# Estimates from a network trained on simulations for possibly hypothetical materials (not simulated directly)

CsKMgF4 (space group I4mm) | ML-GW (G0W0 from r2SCAN) | predicted band gap E<sub>g</sub>: 10.67 eV
non-crystalline Ge<sub>0.44</sub>As<sub>0.27</sub>Te<sub>0.29</sub> | ML-r2SCAN+rVV10 (remark: a learned potential made the glass) | density (d): 5.31 g/cm^3
BiAuPd (0001) surface (space group P6<sub>3</sub>/mmc) | ML-r2SCAN+rVV10 | workfunction: 4.52 eV
GdCu18Ac8Ga9O36 (space group P-3m1) | ML-r2SCAN | bulk modulus B: 128 GPa